| compound | theory | remark | hole barrier from the first layer into the second [eV] |
|---|---|---|---|
| interface of KTaO3 with PbZr0.25Ge0.75O3, coherently strained to (001)-oriented CaTiO3 | an ML model of a dielectric-dependent hybrid + spin-orbit coupling | this method failed a lab check | -1.11 |